Rough figures, taken from calculations and perturbed at random

Task: estimate the approximate HSE06 hybrid DFT result for migration of the Na interstitial in monoclinic ZrO2 (+1 charge state).
Answer: migration barrier (within the (-1 0 2) plane) 2.81 eV

Q: What does approximate HSE06 hybrid DFT give for diffusion of Y-site Zn via Y vacancies in bixbyite Y2O3 (-4 charge state) (remark: The guest and the vacancy have formal charges of one sign, so they may repel, and be kept together only by the definition)?
A: The migration barrier (in all three dimensions) is 2.75 eV.

Q: What does approximate HSE06 hybrid DFT give for migration of the Br interstitial in monoclinic HfO2 (+1 charge state)?
A: The migration barrier (within the (1 0 0) plane) is 1.57 eV.

Task: estimate the approximate HSE06 hybrid DFT result for a pair made of H in an interstitial position and substitutional Hf on the Si site in low quartz (SiO2).
Answer: binding energy (positive if they attract) (Fermi level at mid-gap) 0.25 eV

Q: What does approximate HSE06 hybrid DFT give for diffusion of Ga-site Ti via Ga vacancies in zinc blende GaP (-2 charge state)?
A: The migration barrier (in all three dimensions) is 2.16 eV.

Q: What does approximate HSE06 hybrid DFT give for a pair made of substitutional Ti on the Ga site and substitutional Li on the Ga site in beta-Ga2O3 (C2/m)?
A: The transition level above valence band (+1/0) is 0.4 eV.

Task: estimate the approximate HSE06 hybrid DFT result for a pair made of F in an interstitial position and Te at a substitutional site in diamond cubic Si (Fd-3m).
Answer: binding energy (positive if they attract) (Te_Si(+1) + F_i(-1) → Te_Si–F_i(0)) 0.79 eV

Task: estimate the approximate HSE06 hybrid DFT result for migration of the H interstitial in orthorhombic YF3 (-1 charge state).
Answer: migration barrier (in all three dimensions) 0.04 eV

Q: What does approximate HSE06 hybrid DFT give for migration of the Sn interstitial in 3C-SiC (+2 charge state) (remark: The final single points moved r2SCAN's barrier by +0.29 eV, so it depends on the k-points, or on which electronic state a run finds; In r2SCAN another form that isn't compact lies up to 0.3 eV below the one that the barrier counts from; At the lowest form or the saddle a carrier is only weakly bound, and spreads over much of the supercell; At the highest saddle the closed shell isn't the lowest electronic state)?
A: The migration barrier (in all three dimensions) is 4.52 eV.

Task: estimate the approximate HSE06 hybrid DFT result for C migration by the interstitial mechanism in HfSiO4 (I41/amd) (zircon-type, charge +4).
Answer: migration barrier (along [0 0 1]) 2.09 eV

Q: What does approximate HSE06 hybrid DFT give for a pair made of substitutional Zr on the Al site and substitutional C on the N site in 2H-AlN?
A: The binding energy (positive if they attract) (C_N(0) + Zr_Al(+1) → C_N–Zr_Al(+1)) is 0.18 eV.

Task: estimate the approximate HSE06 hybrid DFT result for Mg on Ga's site next to Sc on Ga's site in wurtzite GaN (P63mc).
Answer: transition level above valence band (0/-1) 0.45 eV

Q: What does approximate HSE06 hybrid DFT give for a pair made of substitutional Mg on the In site and substitutional Mg on the In site in zinc blende InP (remark: the host may rearrange around Mg_In–Mg_In(0))?
A: The binding energy (positive if they attract) (between neutral defects) is -0.53 eV.

Q: What does approximate HSE06 hybrid DFT give for a pair made of the Al vacancy and substitutional Mg on the Al site in sapphire (Al2O3) (remark: Mg_Al–v_Al(0) can rearrange into a lower defect; Mg_Al–v_Al can rearrange into a lower defect; the host may rearrange around v_Al(+1); v_Al can rearrange into a lower defect)?
A: The binding energy (positive if they attract) (Mg_Al(-1) + v_Al(+1) → Mg_Al–v_Al(0)) is 0.56 eV.

Task: estimate the approximate HSE06 hybrid DFT result for a pair made of substitutional S on the As site and substitutional S on the As site in zinc blende GaAs (remark: the host may rearrange around S_As–S_As(0)).
Answer: binding energy (positive if they attract) (between neutral defects) -0.38 eV

Task: estimate the approximate HSE06 hybrid DFT result for a pair made of substitutional N on the O site and substitutional Ga on the Mg site in MgO (Fm-3m).
Answer: transition level above valence band (+1/0) 1.28 eV

Q: What does approximate HSE06 hybrid DFT give for a pair made of the Al vacancy and substitutional N on the O site in rhombohedral perovskite AlLaO3 (remark: N_O–v_Al(+5) may not be converged; the host may rearrange around N_O–v_Al(+4))?
A: The transition level above valence band (+5/+4) is 0.26 eV.

Q: What does approximate r2SCAN meta-GGA give for diffusion of Co-site Au via Co vacancies in hcp Co?
A: The migration barrier (in all three dimensions) is 0.98 eV.

Task: estimate the approximate HSE06 hybrid DFT result for Ta on Sn's site next to a vacancy of Sn in rutile SnO2 (P42/mnm) (remark: Ta_Sn–v_Sn(+1) can rearrange into a lower defect; the host may rearrange around Ta_Sn–v_Sn(+1); the host may rearrange around Ta_Sn–v_Sn(0); Ta_Sn–v_Sn can rearrange into a lower defect).
Answer: transition level below conduction band (+1/0) 1.69 eV

Q: What does approximate HSE06 hybrid DFT give for diffusion of Ti-site Hf via Ti vacancies in rutile TiO2 (-4 charge state)?
A: The migration barrier (along [0 0 1]) is 2.59 eV.

Task: estimate the approximate HSE06 hybrid DFT result for B on Be's site next to F on O's site in wurtzite BeO (P63mc) (remark: B_Be–F_O can rearrange into a lower defect).
Answer: binding energy (positive if they attract) (B_Be(-1) + F_O(0) → B_Be–F_O(-1)) 2.12 eV